Estimates, from a fitted model

compound | ML-estimated bandgap [eV]
BaCu2Ge0.4Sn0.6Se4 [P3_1]: 1.65
SrCu0.2Pd2.8O4: 0.26
La0.8Nd0.2FeAsO: 0.31
Ta2RhNO5: 1.52
Nd2Ru0.2Zr1.8O7: 2.60
AgGaSe0.6S1.4 [I-42d]: 2.39
Cs3Hf2Bi2Br9Cl8: 3.12
Y2C2O7: 6.54